Formula & Theory & Remark & Result \\
\hline
stack of two Sb$_2$S$_2$O monolayers & ML-r²SCAN+rVV10 & this method failed a lab check & work of separation W$_{sep}$ 0.35 J/m² \\
Zr (0001) on Ag$_2$GeS$_3$ (010) & ML-r²SCAN+rVV10 with HSE06 band edges & this method failed a lab check & Schottky barrier height for electrons 0.4 eV \\